CuY$_4$SeS$_2$ (space group P2/m), (101) slab / ML-RPBE / adsorption energy of H by RPBE -0.63 eV
PtIrGe$_2$ (space group Pmc2$_1$), (010) slab / ML-DFT-r2SCAN / work function 4.82 eV
B$_2$O$_3$ (diboron trioxide) (space group Cmcm), (001) slab / ML-DFT-r2SCAN / ionization energy 7.73 eV
CaNiGa (space group P-1) / ML-DFT-r2SCAN / plasma frequency 3.21 eV
Rb4BaSiTe6 (space group P1) / ML-r2SCAN+rVV10 / mean electron mass 1.27 m_e
PbTiO$_3$ (lead(II) titanate) (space group R$\bar{3}$c) / ML-DFT-r2SCAN / predicted band gap 2.00 eV
film of GaF$_3$(10$\bar{1}$4) on orthorhombic BaTiO$_3$(010) / ML-r2SCAN+rVV10 with HSE06 band edges / valence offset (film less substrate) -3.55 eV
Hf$_2$ON$_2$ (space group Ibca), (111) slab / ML-DFT-r2SCAN / ionization energy 5.35 eV
PtSnNiCu$_2$Mg (space group P$\bar{3}$1m), $\mathrm{Vac_{Mg}}$[0] defect, under magnesium-rich conditions / ML-DFT-r2SCAN / defect formation energy 1.46 eV
AsPoBr (space group P2$_1$/c) / ML-r2SCAN+rVV10 / hole mass 0.63 m_e
RhSbS$_4$ (space group C2/m), (010) slab / ML-RPBE / adsorption energy of C by RPBE 3.77 eV
InGe3N5 (space group P212121) / ML-DFT-r2SCAN (remark: without LO-TO splitting) / top optical phonon 947 cm-1
two-layer HfZrS$_6$ slab / ML-r2SCAN+rVV10 (remark: this method failed a lab check) / work of separation 0.325 J/m²
Se$_{57}$Ga$_{23}$Si$_{20}$ glass / ML-DFT-r2SCAN (remark: a learned potential made the glass) / static dielectric constant 9.9
Se$_{74}$Ge$_{16}$Te$_{10}$ glass / ML-DFT-HSE06 (remark: a learned potential made the glass) / predicted gap without tail states 2.10 eV
Au$_2$KO$_3$ (space group R$\bar{3}$m) / ML-r2SCAN and r2SCAN+rVV10 / electronic permittivity 5.44
NbB on H-terminated diamond(001) / ML-r2SCAN with HSE06 band edges (remark: this method failed a lab check) / electron barrier 4.57 eV
Mg (elemental magnesium) (space group P6$_3$/mmc), platinum dissolved at low concentration / ML-DFT-r2SCAN / heat of solution from its element -1.73 eV
RhFeLa$_2$ (space group P2$_1$/m) / ML-DFT-r2SCAN / plasma frequency 2.19 eV
R-3 NiTiO3(0001) on P21/m HfSe3(001) / ML-r2SCAN+rVV10 with HSE06 band edges / valence offset (film less substrate) -0.50 eV
LiSrS (space group P4/nmm) / ML-DFT-r2SCAN / bulk modulus 37.3 GPa
FrH$_4$F$_5$ (space group Immm) / ML-r2SCAN+rVV10 / predicted band gap 7.52 eV
Ba2Mg4In2Ga4Se15 (space group Cc) / ML-DFT-r2SCAN / electronic permittivity by r2SCAN 5.72
Zn2SnGeN4 (space group I-4) / ML-DFT-r2SCAN (remark: without LO-TO splitting) / top optical phonon 716 cm-1